Estimates from a network trained on simulations for materials that may not exist (not simulated directly):

## IrO$_{2}$(101) (P4$_{2}$/mnm) deposited on KCl(100) (Fm$\bar{3}$m)
ML-r2SCAN+rVV10 results
remark: this method failed a lab check
work of separation: 0.67 J/m²

## Be(0001) (P6$_{3}$/mmc) deposited on SrAgP(0001) (P6$_{3}$/mmc), fit 2
ML-r2SCAN+rVV10 results
remark: this method failed a lab check
work of separation: 1.15 J/m²

## TlI(001) (Cmcm) deposited on La$_{2}$SiO$_{5}$(010) (P2$_{1}$/c)
ML-r2SCAN+rVV10 results
remark: this method failed a lab check
work of separation: 0.59 J/m²

## Fm-3m BaO(100) on P4/mmm CoPt(101)
ML-r2SCAN+rVV10 results
remark: this method failed a lab check
work of separation: 1.19 J/m²

## W$_{5}$Si$_{3}$(100) (I4/mcm) deposited on Ba$_{2}$ZrS$_{4}$(001) (I4/mmm)
ML-r2SCAN+rVV10 results
remark: this method failed a lab check
work of separation: 1.33 J/m²

## BiAlO$_{3}$(11$\bar{2}$0) (R3c) deposited on MoS$_{2}$(0001) (R3m)
ML-r2SCAN+rVV10 results
remark: this method failed a lab check
work of separation: 0.34 J/m²

## I4/mmm In(101) on P4/mmm PdHg(101), fit 3
ML-r2SCAN+rVV10 results
remark: this method failed a lab check
work of separation: 1.66 J/m²

## P63/mmc NbSe2(0001) on P-4m2 AlInAs2(100) [zincblende (110)]
ML-r2SCAN+rVV10 results
remark: this method failed a lab check
work of separation: 0.35 J/m²